Machine-learning estimates, not calculations

Q: What does estimated HSE06 give for lutetium replacing a carbon atom next to interstitial oxygen in 4H-SiC?
A: The energy gain upon Lu_C(0) + O_i(0) → Lu_C–O_i(0) is 1.57 eV.

Task: estimate the ML-r2SCAN result for Ti_int^+2 in tetragonal ZrO2.
Answer: migration energy 2.18 eV

Task: estimate the estimated HSE06 result for the 1NN complex of substitutional Ca on the Ga site with a single Cu interstitial in β-Ga2O3 (remark: shallow levels aren't counted).
Answer: energy of the +2/+1 transition above the valence band top 0.3 eV

Task: estimate the ML-predicted HSE06 result for the nearest-neighbour pair of the V_O defect and the Li_i defect in polar orthorhombic HfO2 (remark: shallow levels aren't counted).
Answer: -1/-3 level, VBM-referenced 5.78 eV

Q: What does ML-estimated r2SCAN give for N on interstitial sites [-3] in MgO (rock-salt)?
A: The activation energy for migration is 1.97 eV.

Q: What does estimated HSE06 give for the nearest-neighbour pair of one Cr atom in an interstitial position and N substituting for C in diamond?
A: The E_B (neutral) is 3.58 eV.

Task: estimate the ML-estimated HSE06 result for Cu at a site normally held by Hf next to N on the O sublattice in Hf0.5Zr0.5O2 in hafnia's polar orthorhombic form, with Hf and Zr in alternate (001) planes.
Answer: binding energy when E_F lies at mid-gap -0.05 eV

Q: What does ML-HSE06 give for a nearest-neighbor pair of an O atom at an interstitial site and a Fe interstitial in alpha-Al2O3 (R-3c) (remark: shallow levels aren't counted)?
A: The position of the +3/+2 level above the VBM is 1.37 eV.

Task: estimate the ML-estimated HSE06 result for W occupying one Zn site immediately neighbouring the Cu interstitial in zinc-blende ZnSe.
Answer: complex binding energy, W_Zn(-1) + Cu_i(+1) → W_Zn–Cu_i(0) 0.81 eV

Q: What does ML-estimated HSE06 give for niobium in place of one gallium atom beside cadmium replacing a gallium atom in wurtzite GaN (P63mc) (remark: shallow levels aren't counted)?
A: The position of the +1/0 level above the VBM is 2.54 eV.

Task: estimate the surrogate HSE06 result for migration of interstitial N in SiO2 (P3221) (α-quartz, charge +3).
Answer: migration energy 1.39 eV

Q: What does ML-HSE06 give for the S interstitial in charge state +2 in AlN (P63mc) (wurtzite)?
A: The migration barrier is 1.6 eV.